# room-temperature ML-estimated ionization energy for P6_3mc Zn1.17Sn0.83N2
value = '5.29 eV'
Right, the ML-estimated ionization energy of Cu5N12 is 4.93 eV.